These calculated values have been blurred a little, so none is exact.

In this work, the electron barrier from the first layer into the second for a Zn0.875Cd0.125S0.5625Te0.4375/Hg0.375Zn0.625S0.4375Se0.5625 heterostructure grown on Cd0.5625Mg0.4375S(001) at the approximate HSE06 with spin–orbit coupling level is -1.0 eV.
We report the approximate r²SCAN segregation energy (from the interior of In0.5Al0.5As) for C replacing As at the interface between In0.5Al0.5As and the In0.5Ga0.5As(001) substrate (0.72×10¹⁴ per cm²) as about -0.1 eV.
In approximate dielectric-dependent hybrid with spin–orbit coupling, the hole barrier from the first layer into the second associated with a KTaxSb1−xO3 (x = 0.5)/KNbO3 heterostructure grown on SrTiO3(001) is -0.6 eV.
The approximate HSE06 number for the binding energy (positive if they attract) (Fermi level at mid-gap) of Bi on Si's site next to In on Si's site in diamond cubic Si (Fd-3m) is about 0.89 eV.
When Mg migration by the vacancy mechanism in Ir (Fm-3m, fcc, on Ir's site, paired with a vacancy of Ir) is treated with approximate r²SCAN, the vacancy formation energy is about 1.63 eV.
Within the approximate r²SCAN (VASP, relaxed) approximation, the shift of the electron barrier for the C-for-Si substitution at plane 3, site 1 (4-fold coordinated by Si) in wide sample 10 of the a-Ti0.50Si0.50-on-Si contact takes the value about -0.11 eV.
With exchange and correlation described by approximate HSE06 with spin–orbit coupling, the hole barrier from the first layer into the second for a Cd0.875Mg0.125S0.625Te0.375/Hg0.5625Cd0.4375S0.75Te0.25 heterostructure grown on GaSb(110) is 0.30 eV.
Approximate r²SCAN segregation energy (from the interior of In0.25Ga0.75As) for Bi replacing As at the interface between In0.25Ga0.75As and the GaAs(001) substrate (1.56×10¹⁴ per cm²): about -0.08 eV.
This section concerns a N-site vacancy complexed with F on the O site in sinoite (Si2N2O) (remark: F_O–v_N(+4) may not be converged; F_O–v_N can rearrange into a lower defect; at or just beyond a band edge in HSE06), whose transition level below conduction band (+4/+2) in approximate PBE0 is about 6.6 eV.
The binding energy (positive if they attract) (Li_Zn(-1) + Sn_In(+1) → Li_Zn–Sn_In(0)) for Sn on the In site complexed with Li on the Zn site in InGaZnO4 (#10, an ordered alloy), according to approximate r²SCAN, is 0.25 eV.
In this work, the electron barrier for Ti0.8B0.2O1.9/GaN (remark: a learned potential made the glass; this method failed a lab check: barrier for electrons) at the approximate r²SCAN with hybrid band edges level is about 1.00 eV.
